At the ML-r2SCAN+rVV10 level, amorphous B36N25H33Ta6 at 1.893 g/cm³ (remark: a learned potential made the glass) shows a formation energy E_f of -0.6 eV per atom.

According to ML-r2SCAN+rVV10, amorphous aluminum-antimony-selenium (21 at.% Al, 31 at.% Sb and 48 at.% Se) (remark: a learned potential made the glass) has a formation energy E_f of -0.5 eV per atom.

According to ML-r2SCAN+rVV10, amorphous aluminum-silicon-hydrogen (37 at.% Al, 44 at.% Si and 19 at.% H, density 2.322 g/cm³) (remark: a learned potential made the glass) has a formation energy E_f of 0.1 eV per atom.

According to ML-r2SCAN+rVV10, a-Sn-Zn-Al-In-O (cation ratio Sn:Zn:Al:In = 67:18:9:6) (remark: a learned potential made the glass) has a formation energy E_f of -1.8 eV per atom.